Estimates, from a fitted model

Columns: ML-estimated longitudinal sound velocity [km/s]; ML-estimated Hill shear modulus [GPa]; ML-estimated volume per atom [Å³/atom]; ML-estimated Debye temperature [K]; ML-estimated melting temperature T_m [K]
CeZnN2 = 5.8 71 13.4 421 1900
BaAsTe3 [P212121] = 2.64 12.2 35 156 970
Ru3S [I-4] = 5.6 74 14.1 322 1500
Zn2S3O8 = 4.35 19.5 13.5 328 760
Sb5.34Ba0.92Sn6.66Ni4 [Im-3] = 4.28 43.5 23 264 1100
HfSrSi3O9 = 6.7 58 13.5 516 2000
KGeSeN = 3.93 18.9 22 247 950
Al1.66Ga0.34O3 = 9.8 133 9.0 876 2100
GaAl3Sb4 = 4.59 31.3 29 289 1100
Ba0.92Ni4Sb6.8Sn5.2 [Im-3] = 4.34 45.4 23 268 1100
Zn0.03Cu0.97O = 5.3 35.8 10.5 345 1400
Co2TiZnSb2 = 5.01 56 17.3 331 1300
Sc2.3Zr0.7PbB = 5.3 65 19.5 364 1700
K2Cr0.04Mo0.96S4 = 3.19 7.4 28 190 920
LuPd0.81Fe0.19Sb = 4.06 45.1 22 238 1600
Pd5Ir = 4.57 64 14.6 293 1700
Tl0.9Ag0.1InTe2 [I-42d] = 2.45 13.5 32 142 900
BiZnSO = 3.74 28.2 18.5 228 1200
Mg6CaNa4P6 = 6.4 32.7 21 436 1400
Na6AlAg6As3S15 = 3.67 12.7 22 222 810
Ir3Al9Sr2 [Cmcm] = 5.2 61 17.9 360 1700
InCu0.9Ag0.1Te2 [I-42d] = 3.50 19.0 30 191 1000
CsBiTe2 = 2.66 14.4 40 145 1000
YbSb3W = 3.46 33.1 24 200 1400